{"compound": "Pm-3m LaZn(110) on I-42m Cu2CdSiTe4(001)", "method": "ML-r2SCAN+rVV10 with HSE06 band edges", "remark": "this method failed a lab check", "n-SBH [eV]": 0.6}
{"compound": "NbN(10-10) (P-6m2) contact to Sr3As4(010) (Fdd2)", "method": "ML-r2SCAN+rVV10 with HSE06 band edges", "remark": "this method failed a lab check", "n-SBH [eV]": 0.7}
{"compound": "TiC(100) (Fm-3m) contact to KSmS2(10-14) (R-3m)", "method": "ML-r2SCAN+rVV10 with HSE06 band edges", "remark": "this method failed a lab check; 4f levels left out", "n-SBH [eV]": 1.5}
{"compound": "NbN(100) (Fm-3m) contact to Sr3As4(010) (Fdd2)", "method": "ML-r2SCAN+rVV10 with HSE06 band edges", "remark": "this method failed a lab check", "n-SBH [eV]": 0.4}